Machine-learning estimates, not calculations

Calculations on Fd-3m ZrW2(100) on Pm-3m Mg3NF3(100) with estimated r2SCAN+rVV10 (remark: this method failed a lab check: work of separation) yield a work of separation W_sep of 1.7 J m⁻².
Calculations on P-3m1 ZrSe2(0001) covered by Pm-3m NbRh3(111) with estimated r2SCAN+rVV10 (remark: this method failed a lab check: work of separation) yield a work of separation W_sep of 1.69 J m⁻².
With estimated r2SCAN+rVV10, we obtain for Pm-3m TiRu(100) covered by P4/mmm BaNb7O9(001) a work of separation W_sep of 3.93 J m⁻².
With estimated r2SCAN+rVV10, we obtain for I4/m CsAgO(110) covered by P-4m2 Si3Ge(112) [diamond structure (110)] a work of separation W_sep of 0.67 J m⁻².
Calculations on F-43m InAs(111)A covered by Pa-3 PdAs2(111) with estimated r2SCAN+rVV10 (remark: this method failed a lab check: work of separation) yield a work of separation W_sep of 1.62 J m⁻².
Calculations on P2_12_12_1 BaGeO3(001) covered by I4/mmm Pa(101) with estimated r2SCAN+rVV10 (remark: this method failed a lab check: work of separation) yield a work of separation W_sep of 1.41 J m⁻².
With estimated r2SCAN+rVV10, we obtain for P63/mmc Dy(0001) on Pm-3m Ba3SnO(110) a work of separation W_sep of 1 J m⁻².
With estimated r2SCAN+rVV10, we obtain for Cmcm NbB(010) on Pm-3m Ni3Ge(100) a work of separation W_sep of 5.31 J m⁻².
With estimated r2SCAN+rVV10, we obtain for P63/mmc Cd(10-11) on P63/mmc Tm(0001) a work of separation W_sep of 2.31 J m⁻².
With estimated r2SCAN+rVV10, we obtain for P2_1/m PbTi3O7(100) covered by Pm-3m TiIr3(110) (remark: this method failed a lab check: work of separation) a work of separation W_sep of 1.95 J m⁻².
Calculations on Fm-3m ZrO2(110) covered by Pm-3m YAg(110) with estimated r2SCAN+rVV10 (remark: this method failed a lab check: work of separation) yield a work of separation W_sep of 2.76 J m⁻².
With estimated r2SCAN+rVV10, we obtain for P-3m1 AgScSe2(10-14) covered by Pm-3m VIr3(100) (remark: this method failed a lab check: work of separation) a work of separation W_sep of 2.73 J m⁻².
With estimated r2SCAN+rVV10, we obtain for I4/mcm AgAuF4(100) covered by Cmce Bi2TeO6(010) a work of separation W_sep of 1.13 J m⁻².
Calculations on La(111) deposited on anti-CdI2-structured Nb2C(01−11) with estimated r2SCAN+rVV10 (remark: this method has passed no lab check, and failed one on pairs that react) yield a work of separation W_sep of 2.67 J m⁻².
With estimated r2SCAN+rVV10, we obtain for Tl(0001) deposited on CrB-structured NbB(010) (remark: this method has passed no lab check, and failed one on pairs that react) a work of separation W_sep of 2.26 J m⁻².
Calculations on Fm-3m LaH2(110) covered by I4/mmm MoSi2(001) with estimated r2SCAN+rVV10 yield a work of separation W_sep of 1.91 J m⁻².
Calculations on P4_2/mnm SnO2(101) covered by Pm-3m ZrRh3(111) with estimated r2SCAN+rVV10 (remark: this method failed a lab check: work of separation) yield a work of separation W_sep of 2.93 J m⁻².
Calculations on Pm-3m YMg(100) on Fd-3m PrPt2(110) with estimated r2SCAN+rVV10 yield a work of separation W_sep of 3.49 J m⁻².
Calculations on R-3m BaTiF6(10-10) covered by I4/mmm Y2BiO2(101) with estimated r2SCAN+rVV10 (remark: this method failed a lab check: work of separation) yield a work of separation W_sep of 1.11 J m⁻².
With estimated r2SCAN+rVV10, we obtain for Pbcn Rh2O3(100) covered by P2/c GdTaO4(001) a work of separation W_sep of 2.38 J m⁻².
Calculations on Cmcm ScGe(001) on I4/mmm In(001) with estimated r2SCAN+rVV10 yield a work of separation W_sep of 1.29 J m⁻².
Calculations on I-43d Bi4Ge3O12(110) covered by Pnnm NiSb2(010) with estimated r2SCAN+rVV10 (remark: this method failed a lab check: work of separation) yield a work of separation W_sep of 0.69 J m⁻².
With estimated r2SCAN+rVV10, we obtain for Pnma NiGe(101) on R-3m Sb(0001) a work of separation W_sep of 1.28 J m⁻².
With estimated r2SCAN+rVV10, we obtain for R-3c NdAlO3(10-14) covered by R-3 MgTiO3(01-12) a work of separation W_sep of 1.63 J m⁻².